Within ML-HSE06 hybrid DFT, BeO16Sr3Te3Zn3 (P1) is found to have a high-frequency dielectric constant of 3.31. Within an ML model of a dielectric-dependent hybrid with spin–orbit coupling, β-Al0.25In0.25Ga1.5O3/β-In0.5Ga1.5O3 on β-In0.25Ga1.75O3(−201) (remark: this method failed a lab check) is found to have a valence-band offset (first layer minus the second layer) of -0.16 eV. Within ML-r2SCAN+rVV10, amorphous In52Al24Zn14Sn10 oxide (remark: a learned potential made the glass) is found to have a formation energy of -2.09 eV/atom. Within ML-RPBE, a (11-23)-oriented surface of BaCo6S8 (R-3) is found to have a RPBE adsorption energy of H of -0.05 eV. Within ML-RPBE, a (21-30)-oriented surface of Al2CaGa2 (P-6m2) is found to have a RPBE adsorption energy of O of -1.60 eV. Within ML-r2SCAN+rVV10 with HSE06 band edges, the Cu3Au(111)–1L BiOBr interface (remark: this method failed a lab check) is found to have an n-type barrier height of -0.33 eV. Within ML-r2SCAN meta-GGA, amorphous Si70Fe22Ti8 oxynitride with 59% N (remark: a learned potential made the glass) is found to have an εs of 9.5. H_i in Ca2O6TaY (P21/c) (in the growth that favours it most) was studied in ML-r2SCAN with HSE06 band edges (remark: further charges may be stable), where its defect formation energy E^f for a mid-gap Fermi level equals 0.77 eV. Within ML-r2SCAN+rVV10, glassy Y2O3-HfO2-ZrO2-SiO2 (molar ratio 34.2:44.3:13.4:8.1) (remark: a learned potential made the glass) is found to have a mass density of 6.53 g/cm3. Within ML-r2SCAN+rVV10, rock salt-type KCl(110) covered by Sn(100) (remark: this method failed a lab check) is found to have a W_sep of 0.26 J/m². cubic ZrO2(111) on a hexagonal MgTe(11-20) substrate was studied in ML-r2SCAN+rVV10 (remark: this method failed a lab check), where its W_sep equals 0.62 J/m². Within ML-r2SCAN meta-GGA, neutral V_O in Ca2O7Ti2 (Fd-3m) (O-rich) is found to have a defect formation enthalpy ΔHf of -0.55 eV. Within ML-r2SCAN+rVV10, neutral V_Se in Ni2S5Se12Ta15 (P6322) (Se-rich) is found to have a defect formation enthalpy ΔHf of 3.71 eV. Within ML-r2SCAN+rVV10 with HSE06 band edges, an orthorhombic BaPd(010)/rhombohedral TeO3(0001) stack, coincidence cell 2 (remark: this method failed a lab check) is found to have an n-type barrier height of -0.18 eV. Within ML-r2SCAN+rVV10 with HSE06 band edges, trigonal La2O2S(01-11) on a cubic ZnS(110) substrate is found to have a valence-band offset (film minus the substrate) of -0.34 eV. Ti_Ta in CoO6Sr2Ta (Fm-3m) was studied in ML-HSE06 hybrid DFT (remark: further charges may be stable), where its (0/−) acceptor level above the valence band equals 0.68 eV. glassy Si0.83Ti0.11Ta0.06O1.08N0.63 was studied in ML-HSE06 hybrid DFT (remark: a learned potential made the glass), where its estimated band gap Eg including band-tail states equals 3.09 eV. the AlxGa1−xAs (x = 0.625)/In0.4375Al0.4375Ga0.125As0.3125P0.6875 heterojunction, strained to GaAs (110) was studied in ML-HSE06 with spin–orbit coupling (remark: this method failed a lab check), where its conduction-band offset (second layer minus the first layer) equals -0.12 eV. Within ML-r2SCAN with HSE06 band edges, N_B in B26N27Pd (P1) (remark: further charges may be stable) is found to have a (+/0) donor level above the valence band of 0.74 eV. YbLu3N4O16 (Fm-3) was studied in ML-r2SCAN meta-GGA, where its valence-band hole effective mass equals 15.0 m_e. Co2Ge3Te3 (R-3) was studied in ML-r2SCAN and r2SCAN+rVV10, where its static dielectric constant ε0 equals 28.8. cubic LiBr(100) on a cubic Ca2Ta2O7(110) substrate was studied in ML-r2SCAN+rVV10 with HSE06 band edges, where its valence-band offset (film minus the substrate) equals -0.56 eV. Within ML-HSE06 hybrid DFT, Al7As7Mn3S13Tl (Cmcm) is found to have an estimated electronic band gap of 1.75 eV. The (010) surface of Li2MgGeS4 (Pmn21) was studied in an ML model of the study of adsorption in HSE06+D4 (starting from r2SCAN's structures), where its S adsorption energy (HSE06+D4) equals 0.93 eV. V3Si on ZnO(10-10) was studied in ML-r2SCAN with HSE06 band edges (remark: this method failed a lab check), where its n-type barrier height equals -0.12 eV. Within ML-r2SCAN+rVV10, AgCs2Sb (Cmcm) is found to have a bulk modulus B0 of 16.5 GPa. NaAu2IrCl8 (P2/c) was studied in ML-r2SCAN+rVV10, where its estimated electronic band gap equals 0.59 eV. glassy La2O3-SiO2 (molar ratio 41.8:58.2) was studied in an ML model of a learned potential, where its mass density equals 4.95 g/cm3. F2NNaO4S2 (P21/c) was studied in ML-r2SCAN meta-GGA, where its valence-band hole effective mass equals 20.2 m_e. LiBiTiO4 (P21/c) was studied in ML-HSE06 hybrid DFT, where its estimated electronic band gap equals 3.78 eV. Te on Be's site in Be4Te3Se (I4/mmm) (in the growth that favours it most) was studied in ML-r2SCAN+rVV10 with HSE06 band edges (remark: further charges may be stable), where its defect formation energy E^f for a mid-gap Fermi level equals 2.55 eV. A (010)-oriented surface of B2Ba3N4 (P212121) was studied in ML-r2SCAN+rVV10, where its ionization potential (IP) equals 2.76 eV.